* TiO<sub>2</sub> (101) (I4<sub>1</sub>/amd) with a RbLuO<sub>2</sub> (10-14) (R-3m) overlayer: ML-r2SCAN+rVV10 (remark: this method failed a lab check) W<sub>sep</sub> 1.08 J/m2
* crystalline HfTi/a-HfSiO<sub>4</sub> gate stack: ML-r2SCAN (remark: a learned potential made the glass) ideal work of separation with unrelaxed surfaces 3.40 J/m2
* HfZnN (1 1 0) surface (P4/nmm): ML-RPBE H adsorption energy (RPBE) -0.45 eV
* Bi<sub>6</sub>SeO<sub>12</sub> (R-3): ML-r2SCAN CBM effective mass 1.30 mₑ